Estimated by a model fitted to DFT

Crystal  Method  Remark  W_sep [J m⁻²]
Fm-3m TiN(100) on P-421c Pd4S(100)  ML-r2SCAN+rVV10  -  2.2
Im-3m K(100) on P6/mmm CoSn(10-10)  ML-r2SCAN+rVV10  -  1.1
Fd-3m MgCu2(100) on Pm-3n Mo3Ge(100)  ML-r2SCAN+rVV10  -  3.7
Ag(001) on top of OsB₂(110)  ML-r2SCAN+rVV10  this method has passed no lab check, and failed one on pairs that react  2.5